Machine-learning estimates, not calculations

ML-HSE06 gives the nearest-neighbour configuration of F occupying one O site and one Mo atom in place of a host La atom in rhombohedral LaAlO3 (R-3c) (remark: shallow levels aren't counted) a transition level above valence band (-1/-2) of 5.27 eV.

estimated HSE06 predicts that the Sb_Al-V_N complex in wurtzite AlN (P63mc) (remark: shallow levels aren't counted) has a transition level above valence band (+2/+1) of 2.67 eV.

surrogate DFT-HSE06 predicts that the vanadium interstitial adjacent to a carbon atom occupying an oxygen lattice site in A-La2O3 (remark: shallow levels aren't counted) has a trap level Et − Ev (2−/3−) of 5.01 eV.

ML-HSE06 gives the Cl_F-Sn_Ca pair in fluorite CaF2 (remark: shallow levels aren't counted) a +2/0 level, VBM-referenced of 5.41 eV.